Neural-network predictions for known or invented materials (not first-principles results)

ML-r2SCAN run on barium calcium fluoride BaCa₂F₆ (I4/mmm), at 300 kelvin finished: four phonon percent of heat carrying phonons scattering = 9.6
ML-r2SCAN+U run on Eu₂ZrGe₂O₇ (P-42₁m), at 300 kelvin finished: four phonon percent of heat carrying phonons scattering = 16.3